Machine-learning estimates, not calculations

At the ML-predicted r2SCAN+rVV10 level, Fm-3m ErSb(100) on P63/mmc SrCuAs(10-12) (remark: this method failed a lab check: work of separation) shows a work of interfacial separation of 1.11 J m⁻².

At the ML-predicted r2SCAN+rVV10 level, HoS(100) on a VH2(111) substrate shows a work of interfacial separation of 1.31 J m⁻².

At the ML-predicted r2SCAN+rVV10 level, TaSb2(20-1) on a Cs2PbCl6(100) substrate (remark: this method failed a lab check: work of separation) shows a work of interfacial separation of 0.22 J m⁻².

According to ML-predicted r2SCAN+rVV10, Nb(110) on a LaRu2(100) substrate has a work of interfacial separation of 4.01 J m⁻².

According to ML-predicted r2SCAN+rVV10, Nb3Au(110) on a TiIr3(110) substrate has a work of interfacial separation of 6.46 J m⁻².

According to ML-predicted r2SCAN+rVV10, YB2(10-10) on a VIr3(100) substrate has a work of interfacial separation of 6.09 J m⁻².

According to ML-predicted r2SCAN+rVV10, F-43m BeS(110) on C2/c Nb2O5(100) has a work of interfacial separation of 1.2 J m⁻².

At the ML-predicted r2SCAN+rVV10 level, LiZn(111) on an Ag(111) substrate shows a work of interfacial separation of 1.48 J m⁻².

According to ML-predicted r2SCAN+rVV10, Pm-3n Cr3Si(111) on P6/mmm YGa2(0001) has a work of interfacial separation of 3.36 J m⁻².

At the ML-predicted r2SCAN+rVV10 level, Ag2BaS2(0001) on a Bi2Te2Se(0001) substrate shows a work of interfacial separation of 0.57 J m⁻².

At the ML-predicted r2SCAN+rVV10 level, Zr3Si(110) on a CaTiO3(010) substrate (remark: this method failed a lab check: work of separation) shows a work of interfacial separation of 3.1 J m⁻².

At the ML-predicted r2SCAN+rVV10 level, Pm-3n Mo3Ge(110) on Amm2 BaTiO3(010) (remark: this method failed a lab check: work of separation) shows a work of interfacial separation of 2 J m⁻².